Surrogate-model predictions

{"compound": "hexagonal boron nitride", "system": "Zr dopant on a B site paired with Na in an interstitial position", "method": "ML-predicted HSE06", "remark": "shallow levels aren't counted", "donor level (+1/0) below Ec [eV]": 2.43}
{"compound": "alpha-quartz SiO2", "space_group": "P3221", "system": "N on O's site next to Nb on Si's site", "method": "surrogate HSE06", "remark": "shallow levels aren't counted", "double donor level (+2/+1) below Ec [eV]": 7.73}
{"compound": "tetragonal rutile tin dioxide", "system": "Cu dopant on a Sn site paired with H in an interstitial position", "method": "ML-predicted HSE06", "remark": "shallow levels aren't counted", "acceptor level (0/−1) below Ec [eV]": 1.71}